Estimates for ideal, clean interfaces

Within estimated r2SCAN+rVV10, Pm-3m TmIn3(111) on I4/mmm In(001) is found to have a work of separation of 1.27 J/m².